P4/mbm YB4(110) on P63/mmc InGaO3(0001) / ML-r2SCAN+rVV10 (remark: this method failed a lab check) / work of separation 2.96 J/m²